Machine-learned estimates follow: all values approximate what the named method would give, and none is a calculation or measurement. Some random noise has been added.

For the ScGa$_2$ (relaxed from COD 1523235)/Si(100) interface with the P-on-Si substitution (remark: an idealized interface), we find the ML-predicted r²SCAN segregation energy (final minus initial energy as the dopant leaves the semiconductor interior for the best interface site) to be about -0.33 eV.
The ML-predicted r²SCAN value of the segregation energy (best interface site versus semiconductor bulk, negative values favour pile-up) for a single Zn interstitial at the boundary between Si(100) and a film of PdGe (remark: an idealized interface) is about -2.57 eV.
The ML-predicted r²SCAN value of the relaxed work of separation (cost per unit area of detaching the film, with the impurity on the more favourable face) for Ta(110) bonded to LiYF$_4$(101) with B impurities at 1.1e15 cm⁻² in between (remark: not checked against measurements) is 0.66 J/m².
For reference, the ML-predicted HSE binding energy E_b (energy released on pairing) for neutral defects for the complex formed by an O interstitial and interstitial Zr (O_i–Zr_i) in o-HfO2 (Pca21, No. 29) is about 5.66 eV.
The ML-predicted r²SCAN result for the interfacial segregation energy (energy at the preferred interface site, taking the semiconductor interior as zero) of Sn substituting for Si at the buried interface of Ag-covered SiGe(100) (remark: an idealized interface) is -0.85 eV.
Based on ML-predicted HSE, the pair binding energy (neutral defects, positive if bound) for the complex formed by an interstitial vanadium atom and an interstitial Ni atom in α-quartz GeO2 (No. 152) is estimated at 1.1 eV.
According to ML-predicted r2SCAN+rVV10, the work of separation (relaxed separated slabs minus the joined interface, per unit area, with the impurity on its preferred side) for Sb(0001) deposited over 6.9e14 H atoms per square centimetre on V-terminated SrVO$_3$(001) (remark: this method has passed no lab check, and failed one on pairs that react) equals 0.6 J/m².
For an Au–Sr defect pair (AuSi–SrSi) in Si, we find the ML-predicted HSE association energy for neutral pair from neutral constituents (positive means attraction) to be about 1.5 eV.
